Estimates for ideal, clean interfaces

| Crystal | Functional | Remark | Work of separation W_sep [J/m2] |
|---|---|---|---|
| Heusler Co2MnGe(100) on a trigonal Ta2C(0001) substrate | ML-estimated r²SCAN+rVV10 | - | 5.43 |
| B20 PdGa(100) on a tetragonal Ni2B(110) substrate | ML-estimated r²SCAN+rVV10 | - | 3.45 |
| cubic HfB12(110) on a hcp Lu(10-10) substrate | ML-estimated r²SCAN+rVV10 | - | 5.42 |
| P4/mbm Hf3Ge2(110) on Fm-3m InTe(110) | ML-estimated r²SCAN+rVV10 | - | 1.89 |
| antifluorite Rh2P(110) on a cubic Li2S(110) substrate | ML-estimated r²SCAN+rVV10 | this method failed a lab check: work of separation | 1.56 |
| cubic HfC(100) on a CrB-type TaB(010) substrate | ML-estimated r²SCAN+rVV10 | - | 6.05 |
| orthorhombic CsPbBr3(010) on an orthorhombic MgGeN2(010) substrate | ML-estimated r²SCAN+rVV10 | - | 0.67 |
| hexagonal InGaO3(0001) on a cubic TiCoSb(110) substrate | ML-estimated r²SCAN+rVV10 | - | 2.2 |